P63cm GdInO3(10-10) on R-3m TlSbTe2(10-14) by ML-r2SCAN+rVV10 with HSE06 band edges (remark: 4f levels left out) -> band offset VBM(GdInO₃) − VBM(TlSbTe₂) -2.79 eV
AlSb(100) (F4̄3m)/GeS(001) (Pnma) heterojunction by ML-r2SCAN+rVV10 with HSE06 band edges -> band offset VBM(AlSb) − VBM(GeS) 0.34 eV
P63mc BeO(10-10) on Fd-3m Lu2Ti2O7(100) by ML-r2SCAN+rVV10 with HSE06 band edges -> band offset VBM(BeO) − VBM(Lu₂Ti₂O₇) -0.27 eV
TiS₃(001) (P2₁/m)/CdF₂(110) (Fm3̄m) heterojunction by ML-r2SCAN+rVV10 with HSE06 band edges -> band offset VBM(TiS₃) − VBM(CdF₂) 2.57 eV
P63/mmc WSe2(0001) on P312 SrGeTeO6(11-22) by ML-r2SCAN+rVV10 with HSE06 band edges -> band offset VBM(WSe₂) − VBM(SrGeTeO₆) 3.24 eV
GeSb₂Te₄(0001) (R3̄m)/ZrSiO₄(100) (I4₁/amd) heterojunction by ML-r2SCAN+rVV10 with HSE06 band edges -> band offset VBM(GeSb₂Te₄) − VBM(ZrSiO₄) 4.20 eV
I4/mmm Tb2O2Te(103) on F-43m AlP(110) by ML-r2SCAN+rVV10 with HSE06 band edges (remark: 4f levels left out) -> band offset VBM(Tb₂O₂Te) − VBM(AlP) 0.47 eV
CdZnTe₂(100) (P4̄m2) [zincblende (110)]/CuInSe₂(110) (I4̄2d) heterojunction, coincidence cell 2 by ML-r2SCAN+rVV10 with HSE06 band edges -> band offset VBM(CdZnTe₂) − VBM(CuInSe₂) -0.01 eV